Machine-learning estimates, not calculations

ML-r²SCAN+rVV10 predicts that Fm-3m Al(100) on Pmmn RuB2(100) has a separation work of 2.87 J/m^2.
ML-r²SCAN+rVV10 predicts that the hexagonal TiSe(10-10)/cubic ZnS(100) interface (remark: this method failed a lab check: work of separation) has a separation work of 1.3 J/m^2.